Approximate values: calculated results with some random noise added.

Turning to the hydrogen–lithium complex (H_i–Li_Mg) in magnesia (Fm-3m), the approximate HSE pairing energy for Li_Mg^{1-} + H_i^{1-} → (Li_Mg-H_i)^{2-} (positive if bound) amounts to about 0.05 eV.
For 1L MoSSe (Se side down)/TaN (100) (remark: this method failed a lab check: a barrier's change between two contacts, against spectra), the barrier height ΦBp expected from approximate r2SCAN+rVV10 with HSE06 band edges is about 1.70 eV.
Using approximate HSE, we find that the segregation energy from bulk Si0.5Ge0.5 for substitutional Te on Ge or Si sites at the Si0.5Ge0.5/Ge(001) interface (1.55×10¹⁴/cm²) (remark: the alloy is an ordered stand-in) is 0.03 eV.
The approximate HSE data give the metastable (3-/4-) level relative to the valence band maximum for the oxygen–carbon complex (O_i–C_Si) in beta-trisilicon tetranitride (P6_3/m) (remark: C_Si–O_i(-4) can rearrange into a lower defect; some electrons of C_Si–O_i(-4) may be the host's own; C_Si–O_i(-4) may not be converged; C_Si–O_i can rearrange into a lower defect) as 5.1 eV.
Property: segregation energy from bulk GaAs; system: Mg in place of Ga or In at the interface of In0.5Ga0.5P on GaAs(001) (1.56×10¹⁴ per cm²); approximate r²SCAN value: about -0.22 eV.
In this work, the relative energy E_rel on an interior Ge lattice site (main interface site taken as zero) for Cl in an interfacial interstitial site of the Ge-on-Si(001) heterostructure (1.69×10¹⁴/cm²) (remark: another sort of site lies lower) at the approximate r²SCAN level is -0.7 eV.
Density functional theory with approximate r2SCAN (VASP, relaxed) puts the segregation energy relative to the bulk for substitutional S on Ge site 1 (1 Ti and 4 Ge neighbors) in layer 1 of the a-Ti0.50Ge0.50/Ge interface (sample 1) at -2.1 eV.
This section concerns Cmc21 Si2N2O(110) on Pm-3m SrMnO3(111), whose conduction-band edge of Si2N2O above that of SrMnO3 in approximate r2SCAN+rVV10 with HSE06 band edges is about 4.57 eV.
The conduction-band edge of Bi2Se3 above that of WS2 for Bi2Se3 on WS2, according to approximate r2SCAN+rVV10 with HSE06 band edges, is about -1.80 eV.
The interface segregation energy E_seg with respect to bulk Si that approximate r²SCAN assigns to In in place of Si at the interface of GaP on Si(001) (0.84×10¹⁴ per cm²) is about -0.79 eV.
Here the E(d = 4.55 Å) − E(nearest pair) for q = 0 (lowest found) for F on O's site next to La on Zr's site in ZrSiO4 (I41/amd) is given by approximate r²SCAN as about 0.20 eV.
The partition energy in In0.5Al0.5As relative to In0.5Ga0.5As that approximate HSE assigns to manganese incorporated on aluminum, gallium or indium sites at the interface between In0.5Al0.5As and the In0.5Ga0.5As(001) substrate (1.44×10¹⁴/cm²) is 0.23 eV.
Note on interstitial silver diffusion in germanium oxide (P3_121, α-quartz, q = +1): three-dimensional diffusion barrier (upper limit) with approximate r²SCAN is 1.00 eV.
The predicted change in electron Schottky barrier height for a substitutional phosphorus impurity at the a-Ti0.33(Si,Ge)0.67-on-Si0.5Ge0.5 contact (sample 2, atomic plane 1, Si site 1, first shell of 2 Ge and 2 Si), using approximate r2SCAN (VASP, relaxed), is about -0.35 eV.
Method: approximate r2SCAN+rVV10 with HSE06 band edges; property: valence-band edge of Rb2PtC2 above that of BP; structure: F-43m BP (110) with a P-3m1 Rb2PtC2 (10-10) overlayer; value: 0.83 eV.
